Output of a DFT surrogate for possibly hypothetical materials.

When Pb on Bi's site in Bi2Te2S (R-3m) is calculated with ML-r2SCAN+rVV10 with HSE06 band edges (remark: further charges may be stable), the acceptor ionization energy (−/0) is 0.00 eV.

When Mn on Sn's site in SrSnS3 (Pnma) is calculated with ML-HSE (remark: further charges may be stable), the acceptor ionization energy (−/0) is 0.66 eV.